Surrogate-model predictions

Formula & Space group & Case & Method & Remark & Result \\
\hline
zincblende Si$_{0.5}$Ge$_{0.5}$ & - & Ru–S defect pair ($\mathrm{Ru_{Si}}$–$\mathrm{S_{Si}}$), compositionally ordered alloy & ML-predicted HSE06 hybrid DFT & shallow levels aren't counted & E$_{CBM}$ - E(+/2+) 0.74 eV \\
diamond-cubic Ge & #227 & Au–Cl defect pair ($\mathrm{Au_{Ge}}$–$\mathrm{Cl_{i}}$) & estimated HSE06 hybrid DFT & - & binding energy ($\mathrm{Au_{Ge}}$ (q = -2) + $\mathrm{Cl_{i}}$ (q = 0) -> ($\mathrm{Au_{Ge}}$-$\mathrm{Cl_{i}}$) (q = -2), > 0 is attractive) 1.07 eV \\
α-GaN & - & S–Si defect pair ($\mathrm{S_{N}}$–$\mathrm{Si_{N}}$) & ML-predicted HSE06 hybrid DFT & - & binding energy ($\mathrm{S_{N}}$ (q = +1) + $\mathrm{Si_{N}}$ (q = 0) -> ($\mathrm{S_{N}}$-$\mathrm{Si_{N}}$) (q = +1), > 0 is attractive) 0.15 eV \\
SiC & F-43m & Ti migration by the interstitial mechanism, 3C, charge +2 & estimated HSE06 hybrid DFT & - & migration barrier 2.5 eV \\
HfO$_{2}$ & #29 & Ta–Mn defect pair ($\mathrm{Ta_{Hf}}$–$\mathrm{Mn_{i}}$) & surrogate HSE06 hybrid DFT & shallow levels aren't counted & E(7-/5-) - E$_{VBM}$ 5.92 eV \\
diamond cubic Si & #227 & Be–Na defect pair ($\mathrm{Be_{i}}$–$\mathrm{Na_{i}}$) & estimated HSE06 hybrid DFT & - & binding energy ($\mathrm{Be_{i}}$ (q = 0) + $\mathrm{Na_{i}}$ (q = +1) -> ($\mathrm{Be_{i}}$-$\mathrm{Na_{i}}$) (q = +1), > 0 is attractive) 0.41 eV \\
fcc Rh & - & F diffusing interstitially & ML-estimated r2SCAN meta-GGA & - & migration barrier 0.64 eV \\
InGaAs2 & P-4m2 & Mn migration by the interstitial mechanism, ordered zinc-blende, charge +3 & estimated r2SCAN meta-GGA & - & migration barrier 0.84 eV \\
La2O3 & P-3m1 & Zr migration by the interstitial mechanism, hexagonal, charge +2 & surrogate r2SCAN meta-GGA & - & migration barrier 1.68 eV \\
fluorite CeO$_{2}$ & - & Sr–Y defect pair ($\mathrm{Sr_{Ce}}$–$\mathrm{Y_{Ce}}$) & ML-predicted HSE06 hybrid DFT & - & binding energy ($\mathrm{Sr_{Ce}}$ (q = 0) + $\mathrm{Y_{Ce}}$ (q = -1) -> ($\mathrm{Sr_{Ce}}$-$\mathrm{Y_{Ce}}$) (q = -1), > 0 is attractive) 0.68 eV \\
2H-WS2 & P63/mmc & vacancy of W next to interstitial Fe & ML-estimated HSE06 hybrid DFT & shallow levels aren't counted & E(2-/-) - E$_{VBM}$ 1.49 eV \\
2H-WSe$_{2}$ & #194 & Zr–F defect pair ($\mathrm{Zr_{W}}$–$\mathrm{F_{i}}$) & ML-HSE06 hybrid DFT & - & binding energy ($\mathrm{Zr_{W}}$ (q = -2) + $\mathrm{F_{i}}$ (q = -1) -> ($\mathrm{Zr_{W}}$-$\mathrm{F_{i}}$) (q = -3), > 0 is attractive) -0.53 eV \\